Output of a DFT surrogate for real and hypothetical materials (not calculations)

With ML-r2SCAN with HSE06 band edges, we obtain for silicon on the gallium site in GaAl3N4 (gallium aluminum nitride) (Pm) (remark: further charges may be stable) a (+/0) defect level above the top of the valence band of 4.9 eV.